Surrogate-model predictions

| crystal | functional | work of separation [J/m²] |
|---|---|---|
| P-3m1 ZrS2(0001) on P4/mbm RbAlF4(100) | ML-estimated r²SCAN+rVV10 | 0.21 |
| Pm-3m CsPbBr3(100) on Pna21 BiInO3(110) | ML-estimated r²SCAN+rVV10 | 0.55 |